crystal  space group  case  functional  E_f [eV]
Mn16Cu7Zr6  Fm-3m, cubic  neutral vacant Zr site, Zr-rich chemical potentials  ML-r²SCAN  3.21
ordered In0.25Al0.75N  Cm, monoclinic  neutral vacant N site, N-rich chemical potentials  ML-r²SCAN  3.23
La5Sn5Sb6Ru2  Pm, monoclinic  neutral vacant Ru site, Ru-rich chemical potentials  ML-r2SCAN+rVV10  1.07
SrAlBO3F2  P-62c, hexagonal  neutral vacant Sr site, Sr-rich chemical potentials  ML-r²SCAN  12.49
ordered InAs0.5P0.5  I-42d, tetragonal  neutral vacant P site, P-rich chemical potentials  ML-r2SCAN+rVV10  2.87
PbFe4As2O24S4  Fddd, orthorhombic  neutral vacant O site, O-rich chemical potentials  ML-r2SCAN+rVV10  2.01
Hf2Sc4C5  P2/m, monoclinic  neutral vacant Sc site, Sc-rich chemical potentials  ML-r²SCAN  5.23
Nb2N  P4/nmm  neutral N vacancy, N-rich  ML-r²SCAN  2.90
cubic V2ZrO7  Pa-3, cubic  neutral vacant O site, O-rich chemical potentials  ML-r²SCAN  4.79
PdLaSi2  P4/nmm, tetragonal  neutral vacant La site, La-rich chemical potentials  ML-r2SCAN+rVV10  4.69
LaYO2Se  P21/m  neutral O vacancy, O-rich  ML-r²SCAN  6.70
Gd7LaO12  I212121, orthorhombic  neutral vacant O site, O-rich chemical potentials  ML-r²SCAN  6.77